Machine-learning estimates, not calculations

C(110) (diamond type) with a TiN(001) overlayer | surrogate r2SCAN+rVV10 (remark: this method failed its lab check) | work of separation: 2.77 J/m²